Surrogate-model predictions

Task: estimate the ML-estimated HSE06 result for the nearest-neighbour pair of F on the O sublattice and the C_O substitutional defect in wurtzite BeO.
Answer: energy released by the reaction C_O(0) + F_O(+1) → C_O–F_O(+1) 0.33 eV

Q: What does estimated HSE06 give for the Na_B substitutional defect directly beside F at an interstitial site in hexagonal BN (remark: shallow levels aren't counted)?
A: The -2/-3 thermodynamic level below the CBM is 1.82 eV.

Q: What does ML-predicted HSE06 give for Hf on Ga's site next to N on As's site in zinc-blende GaAs (remark: shallow levels aren't counted)?
A: The +1/0 level, VBM-referenced is 1.19 eV.

Task: estimate the ML-HSE06 result for the first-neighbour pair formed by a single Re atom replacing W and substitutional Mo on the W site in bulk 2H-WS2 (remark: shallow levels aren't counted).
Answer: +1/0 level, VBM-referenced 1.01 eV

Q: What does surrogate HSE06 give for In substituting for Ga next to Li replacing a Ga atom in monoclinic Ga2O3?
A: The association energy for In_Ga(0) + Li_Ga(+1) → In_Ga–Li_Ga(+1) is 0.09 eV.

Q: What does surrogate HSE06 give for a complex of arsenic on the hafnium site and a Cr_i interstitial in HfO2 (Pca21) (remark: shallow levels aren't counted)?
A: The transition level above valence band (+3/+1) is 2.82 eV.

Task: estimate the ML-HSE06 result for one Sn atom in place of a host Ga atom as a nearest neighbour of a single W atom replacing Ga in wurtzite GaN (P63mc) (remark: shallow levels aren't counted).
Answer: transition level for +2/+1 relative to the VBM 2.52 eV

Task: estimate the estimated HSE06 result for the 1NN complex of Ti at a site normally held by Zr with an extra H atom between lattice sites in HfZrO4 (Pc) (an ordered alloy) (remark: shallow levels aren't counted).
Answer: ε(0/-2) − E_V 4.23 eV

Q: What does ML-HSE06 give for the Na_i-O_i complex in c-In2O3?
A: The complex binding energy with E_F at the conduction band's bottom is 1.2 eV.

Q: What does estimated HSE06 give for the Li_Zn substitutional defect and Se at a site normally held by O on neighbouring sites in InGaZnO4 (P2/m) (an ordered alloy)?
A: The binding energy of the -1 complex is 0.14 eV.

Task: estimate the ML-estimated HSE06 result for an interstitial Co atom paired with O at an interstitial site at nearest-neighbour distance in alpha-Al2O3 (remark: shallow levels aren't counted).
Answer: energy of the -2/-3 transition above the valence band top 7.76 eV

Q: What does ML-estimated HSE06 give for the Pd_Si-Be_i pair in silicon?
A: The binding energy with pair and constituents neutral is 1.17 eV.

Q: What does ML-predicted HSE06 give for a nearest-neighbor pair of a missing germanium atom and a Cd_Ge substitution in quartz-type GeO2?
A: The fixed-charge binding energy (q = -4) is -1.09 eV.

Q: What does ML-estimated r2SCAN give for Hf(i) in charge state +4 in wurtzite AlN?
A: The diffusion barrier is 1.94 eV.

Q: What does ML-estimated HSE06 give for the nearest-neighbour pair of a single Sr atom replacing Zr and substitutional Li on the Zr site in monoclinic ZrO2 (remark: shallow levels aren't counted)?
A: The thermodynamic charge transition level (-3/-5) from the valence band is 2.55 eV.

Task: estimate the ML-r2SCAN result for vacancy-mediated chromium diffusion in Ge (Fd-3m) (diamond-cubic, on Ge's site, paired with a vacancy of Ge, charge +1).
Answer: hopping barrier for long-range diffusion 1.06 eV

Task: estimate the ML-predicted HSE06 result for magnesium replacing a copper atom paired with antimony replacing a copper atom in cuprite Cu2O (remark: shallow levels aren't counted).
Answer: transition level above valence band (+1/0) 1.61 eV

Q: What does surrogate r2SCAN give for interstitially diffusing Br in the +1 charge state in zinc-blende BAs?
A: The migration barrier is 1.77 eV.

Task: estimate the estimated r2SCAN result for the +1 state of N_i in SiC (4H).
Answer: migration barrier 2.48 eV

Task: estimate the ML-estimated HSE06 result for a Re atom occupying a Zn site paired with substitutional Sr on the Zn sublattice in zinc-blende ZnTe (remark: shallow levels aren't counted).
Answer: +1/0 level, VBM-referenced 1.18 eV

Q: What does ML-predicted r2SCAN give for mobile interstitial F, q = +1 in SiO2 (P3221) (α-quartz)?
A: The migration enthalpy is 1.09 eV.

Q: What does ML-estimated r2SCAN give for Ta(Y) diffusing via V(Y) [-1] in YOF (rhombohedral)?
A: The long-range migration barrier is 3.51 eV.

Task: estimate the ML-predicted HSE06 result for Mn substituting for La and one Li atom in an interstitial position on neighbouring sites in hexagonal La2O3 (remark: shallow levels aren't counted).
Answer: distance of the 0/-1 level below the conduction band 1.54 eV

Q: What does estimated r2SCAN give for Ru_Si + V_Si complex in orthorhombic NiSi?
A: The migration barrier is 1.85 eV.

Task: estimate the ML-estimated HSE06 result for Nb on the Zn sublattice directly beside P at a site normally held by O in zincite (ZnO) (remark: shallow levels aren't counted).
Answer: +2/+1 ionization level above the VBM 2.07 eV

Q: What does ML-HSE06 give for the O_i defect adjacent to Li on the Y sublattice in cubic Y2O3 (Ia-3) (remark: shallow levels aren't counted)?
A: The thermodynamic charge transition level (+1/0) from the valence band is 0.83 eV.

Task: estimate the estimated HSE06 result for an Al_Ce substitution paired with C in place of one Ce atom in ceria (CeO2) (remark: shallow levels aren't counted).
Answer: thermodynamic -3/-5 level above the valence band 3.51 eV

Task: estimate the ML-HSE06 result for substitutional Ag on the Zn sublattice paired with F replacing a S atom in zinc-blende ZnS.
Answer: binding energy (positive if they attract) (Ag_Zn(0) + F_S(+1) → Ag_Zn–F_S(+1)) 0.63 eV

Task: estimate the surrogate HSE06 result for the 1NN complex of a single F vacancy with Be at an interstitial site in CaF2 (Fm-3m) (remark: shallow levels aren't counted).
Answer: 0/-1 charge-state transition energy above the VBM 8.79 eV

Task: estimate the ML-predicted r2SCAN result for the -1 state of Si_Ga with a neighbouring V_Ga in zinc-blende GaSb.
Answer: long-range migration barrier 1.7 eV

Q: What does ML-HSE06 give for Cu migration by the interstitial mechanism in HfSiO4 (I41/amd) (zircon-type, charge 0)?
A: The migration barrier is 0.15 eV.

Q: What does ML-predicted HSE06 give for the nearest-neighbour pair of In on the Si sublattice and interstitial Fe in beta-Si3N4 (P63/m)?
A: The binding energy, neutral complex from neutral partners is 3.57 eV.